Ag2YBSe4 in I-4 was studied in ML-r2SCAN, where its largest energy harvesting figure of merit e31,f²/ε equals 4.6 GPa.
Within ML-r2SCAN+rVV10 and r2SCAN, C15H22O2 in #5 is found to have a largest energy harvesting figure of merit e31,f²/ε of 0.4 GPa.